Estimates for ideal, clean interfaces

ML-r2SCAN+rVV10 predicts that I4/mmm WSi2(110) on R-3m NiCl2(0001) (remark: this method failed a lab check: work of separation) has a work of separation W_sep of 0.39 J m⁻².
ML-r2SCAN+rVV10 predicts that Pm-3m LaCd(110) on Fm-3m Rh(100) has a work of separation W_sep of 4.1 J m⁻².